# Machine-learning estimates

| Compound | Symmetry | Functional | Estimated band gap [eV] |
|---|---|---|---|
| Ba7PtAg4 | Cm | ML-r2SCAN | 0.00 |
| BaMg2PtBi | #107 | ML-r2SCAN | 0.00 |